Machine-learning estimates, not calculations

[estimated r2SCAN] 4H-silicon carbide, indium diffusing interstitially, charge state +3: migration barrier = 2.08 eV
[ML-predicted HSE06] baddeleyite-type hafnium oxide, calcium-chromium pair (Ca_Hf–Cr_i) (remark: shallow levels aren't counted): (0/-1) CTL above the VBM = 3.34 eV